Approximate values: calculated results with some random noise added.

Checked the approximate DFT-HSE06 peak energy of the highest guest-atom jump for F migration by the vacancy mechanism in TiO2 (P42/mnm, rutile, on O's site, paired with a vacancy of O, charge +3) (remark: The guest and the vacancy have formal charges of one sign, so they may repel, and be kept together only by the definition) and got about 1.73 eV.
Within approximate DFT-r2SCAN, the peak energy of the highest guest-atom jump for vanadium migration by the vacancy mechanism in CoSi2 (Fm-3m, fluorite-type, on Co's site, paired with a vacancy of Co) (remark: The search reached its limit of time before it had tried every likely hop, so a lower path is likelier than usual) comes to 2.0 eV.
In the case of S migration by the vacancy mechanism in Y2O3 (Ia-3, bixbyite, on O's site, paired with a vacancy of O, charge 0) (remark: At the highest saddle the closed shell isn't the lowest electronic state), the peak energy of the highest guest-atom jump from approximate DFT-r2SCAN is about 1.7 eV.
Entry for V_Sc-mediated Mg_Sc diffusion in O3 Sc2 (No. 206, bixbyite, q=-4) (remark: The guest and the vacancy have formal charges of one sign, so they may repel, and be kept together only by the definition): approximate DFT-r2SCAN peak energy of the highest guest-atom jump = 2.31 eV.
The approximate DFT-r2SCAN value of the peak energy of the highest guest-atom jump for V_N-mediated S_N diffusion in N1 Ti1 (No. 225, rock-salt) is about 3.40 eV.
For reference, the approximate DFT-r2SCAN peak energy of the highest guest-atom jump for V_Hf-mediated Y_Hf diffusion in Hf1 O2 (No. 14, monoclinic, q=-5) (remark: The guest and the vacancy have formal charges of one sign, so they may repel, and be kept together only by the definition) is 2.2 eV.
Approximate DFT-HSE06 | V_In-mediated Mg_In diffusion in In1 P1 (No. 216, zinc-blende, q=-4) (remark: The guest and the vacancy have formal charges of one sign, so they may repel, and be kept together only by the definition; In r2SCAN a form with the empty site further from the guest, or the host further rearranged, lies up to 0.2 eV below the lowest compact form) | peak energy of the highest guest-atom jump | 1.02 eV
Evaluating the peak energy of the highest guest-atom jump for V_O-mediated S_O diffusion in Al5 O12 Y3 (No. 230, garnet, q=0) (remark: At the highest saddle the closed shell isn't the lowest electronic state) with approximate DFT-r2SCAN gives about 2.85 eV.
We report the approximate DFT-r2SCAN peak energy of the highest guest-atom jump for C migration by the vacancy mechanism in Si2N2O (Cmc21, orthorhombic, on N's site, paired with a vacancy of N, charge 0) as 4.31 eV.
The value we adopt for the approximate DFT-r2SCAN peak energy of the highest guest-atom jump of V_Au-mediated Re_Au diffusion in Au (No. 225, fcc) is 1.2 eV.
This section concerns V_As-mediated Te_As diffusion in Al1 As1 (No. 216, zinc-blende, q=+2) (remark: The guest and the vacancy have formal charges of one sign, so they may repel, and be kept together only by the definition), whose peak energy of the highest guest-atom jump in approximate DFT-HSE06 is 2.36 eV.
Using approximate DFT-r2SCAN, we find that the peak energy of the highest guest-atom jump for Si migration by the vacancy mechanism in Au (Fm-3m, fcc, on Au's site, paired with a vacancy of Au) is about 0.1 eV.
In approximate DFT-r2SCAN, the peak energy of the highest guest-atom jump associated with V_O-mediated C_O diffusion in Ge1 O2 (No. 152, α-quartz, q=0, unpaired electrons: 2) is 2.89 eV.
